Machine-learning estimates (not simulated directly):

[ML-r2SCAN+U and HSE06] GeVO4 (space group P-421m): static dielectric constant ε_0 = 40
[ML-r2SCAN and r2SCAN+rVV10] lutetium indium aluminum oxide (Lu6In5AlO18) (space group Cm, #8): static dielectric constant ε_0 = 12
[ML-r2SCAN meta-GGA] Mg4AlSbTe4 (space group I-4, #82): static dielectric constant ε_0 = 8
[ML-r2SCAN meta-GGA] ErMoO4F (space group P21/c): static dielectric constant ε_0 = 10
[ML-r2SCAN meta-GGA] lithium barium nitride (Li4BaN2) (space group I41/amd, #141): static dielectric constant ε_0 = 15
[ML-r2SCAN meta-GGA] tin vanadium oxide (SnV2O6) (space group C2/c, #15): static dielectric constant ε_0 = 21
[ML-r2SCAN and HSE06] YCF7 (space group P-3, #147): static dielectric constant ε_0 = 5.5
[ML-r2SCAN+U and HSE06] Sr3Zn2NiHg2F16 (space group Cmmm, #65): static dielectric constant ε_0 = 9
[ML-r2SCAN and HSE06] potassium cadmium aluminum telluride (KCdAlTe3) (space group C2/c, #15): static dielectric constant ε_0 = 10
[ML-r2SCAN+rVV10 and HSE06] KGeBrF2 (space group P21/m, #11): static dielectric constant ε_0 = 8
[ML-r2SCAN meta-GGA] InAg4AuS4 (space group C2): static dielectric constant ε_0 = 12
[ML-r2SCAN meta-GGA] Al4GeO7 (space group Pmn21): static dielectric constant ε_0 = 5.9